These notes report only estimates from a machine-learned model of what the named methods would give, not calculations or measurements. Some random noise has been added.

Our estimated HSE06 estimate of the pair binding energy (energy of the isolated neutral defects minus that of the neutral pair) for an extra H atom between lattice sites with P occupying one N site as its nearest neighbour in cubic BN is 0.80 eV.
The estimated HSE06 value of the neutral binding energy (referenced to the two isolated neutral defects, positive if pairing is favoured) for O at a site normally held by S paired with Si substituting for S at nearest-neighbour distance in bulk 2H-MoS2 is 0.0 eV.
Property: pair dissociation energy (energy needed to split the neutral pair into isolated neutral defects); system: θ-Al2O3 with a single Te atom replacing O sitting right next to a single Li interstitial; estimated HSE06 value: -0.8 eV.
The estimated HSE06 prediction for the binding energy (neutral pair relative to its separate neutral parts, positive if bound) of interstitial Li with W at an interstitial site as its nearest neighbour in zinc-blende GaP is about 0.5 eV.
The estimated HSE06 prediction for the binding energy (neutral pair relative to its separate neutral parts, positive if bound) of the nearest-neighbour configuration of Ag occupying one B site and interstitial Li in bulk hexagonal BN is about 5.42 eV.
Note that the estimated HSE06 neutral binding energy (referenced to the two isolated neutral defects, positive if pairing is favoured) for Bi occupying one Si site with the Cr_Si substitutional defect as its nearest neighbour in SiC (P63mc) is 2.4 eV.
For a system consisting of Bi on the As sublattice and interstitial Cu in adjacent positions in the zinc-blende AlAs lattice, the estimated HSE06 binding energy (neutral pair relative to its separate neutral parts, positive if bound) is 0.4 eV.
